A fitted model's guesses for real and hypothetical materials

Calculations on Sn_i in HgCd2SeS2 (Cmc2_1) (in the growth that favours it most) with ML-r2SCAN+rVV10 with HSE06 band edges (remark: further charges may be stable) yield an E_form (EF at midgap) of 1.5 eV.